Approximate values from a learned model (not calculations)

With ML-DFT-r2SCAN, we obtain for amorphous SiO2/HfO2 with an oxide layer of W, at 10.9×10¹⁴ cations/cm² (remark: a learned potential made the glass; this method failed a lab check; the HfO2 is largely crystalline) a V<sub>th</sub> shift of -0.222 V.
With ML-DFT-r2SCAN, we obtain for amorphous SiO<sub>2</sub>/HfO<sub>2</sub> with a dipole layer of Cs oxide (remark: a learned potential made the glass; this method failed a lab check; the HfO2 is largely crystalline) a V<sub>th</sub> shift of -2.185 V.
With ML-DFT-r2SCAN, we obtain for amorphous SiO<sub>2</sub>/HfO<sub>2</sub> with a mixed-oxide dipole layer (75% Tc, 25% Pm) (remark: a learned potential made the glass; this method failed a lab check; the HfO2 is largely crystalline) a V<sub>th</sub> shift of -0.309 V.
With ML-DFT-r2SCAN, we obtain for amorphous SiO<sub>2</sub>/HfO<sub>2</sub> with a mixed-oxide dipole layer (75% La, 25% V) (remark: a learned potential made the glass; this method failed a lab check; the HfO2 is largely crystalline) a V<sub>th</sub> shift of -0.502 V.
With ML-DFT-r2SCAN, we obtain for amorphous SiO<sub>2</sub>/HfO<sub>2</sub> with a mixed-oxide dipole layer (50% Lu, 50% V) (remark: a learned potential made the glass; this method failed a lab check; the HfO2 is largely crystalline) a V<sub>th</sub> shift of -0.120 V.
Calculations on amorphous SiO2/HfO2 with an oxide layer of 75% Tl and 25% Ta with ML-DFT-r2SCAN (remark: a learned potential made the glass; this method failed a lab check; the HfO2 is largely crystalline) yield a V<sub>th</sub> shift of -0.969 V.
Calculations on amorphous SiO<sub>2</sub>/HfO<sub>2</sub> with a mixed-oxide dipole layer (50% Tb, 50% Ti) with ML-DFT-r2SCAN (remark: a learned potential made the glass; this method failed a lab check; the HfO2 is largely crystalline) yield a V<sub>th</sub> shift of -0.205 V.
Calculations on amorphous SiO<sub>2</sub>/HfO<sub>2</sub> with a mixed-oxide dipole layer (75% Cs, 25% P) with ML-DFT-r2SCAN (remark: a learned potential made the glass; this method failed a lab check; the HfO2 is largely crystalline) yield a V<sub>th</sub> shift of -1.812 V.
Calculations on amorphous SiO<sub>2</sub>/HfO<sub>2</sub> with a mixed-oxide dipole layer (75% Sc, 25% Sr) with ML-DFT-r2SCAN (remark: a learned potential made the glass; this method failed a lab check; the HfO2 is largely crystalline) yield a V<sub>th</sub> shift of -0.453 V.
With ML-DFT-r2SCAN, we obtain for a-SiO<sub>2</sub>/(Mg,V)O<sub>x</sub>/a-HfO<sub>2</sub> (interlayer with Mg:V = 50:50 and 3.6×10¹⁴ cations cm⁻²) (remark: a learned potential made the glass; this method failed a lab check; the HfO2 is largely crystalline) a V<sub>th</sub> shift of -0.202 V.
Calculations on amorphous SiO<sub>2</sub>/HfO<sub>2</sub> with a mixed-oxide dipole layer (75% P, 25% Ce) with ML-DFT-r2SCAN (remark: a learned potential made the glass; this method failed a lab check; the HfO2 is largely crystalline) yield a V<sub>th</sub> shift of -0.635 V.
Calculations on amorphous SiO<sub>2</sub>/HfO<sub>2</sub> with a mixed-oxide dipole layer (75% Ta, 25% Nb) with ML-DFT-r2SCAN (remark: a learned potential made the glass; this method failed a lab check; the HfO2 is largely crystalline) yield a V<sub>th</sub> shift of -0.207 V.